## TlSeBr (Pnnm), interstitial Se, growth conditions most conducive to defect formation
ML-r²SCAN+rVV10 with HSE06 band edges results
remark: further charges may be stable
energy of defect formation with the Fermi level at the gap centre: 0.80 eV

## CdMgSe2 (P3m1), F replacing Se, growth conditions most conducive to defect formation
ML-r²SCAN+rVV10 with HSE06 band edges results
remark: further charges may be stable
energy of defect formation with the Fermi level at the gap centre: 1.13 eV

## MoWTe2Se2 (P-6m2), Hf replacing W, growth conditions most conducive to defect formation
ML-r²SCAN+rVV10 with HSE06 band edges results
remark: further charges may be stable
energy of defect formation with the Fermi level at the gap centre: 0.79 eV

## Hf2MnSrS6 (C2/m), Ni in an interstitial position, growth conditions most conducive to defect formation
ML-r²SCAN+rVV10 with HSE06 band edges results
remark: further charges may be stable
energy of defect formation with the Fermi level at the gap centre: 0.77 eV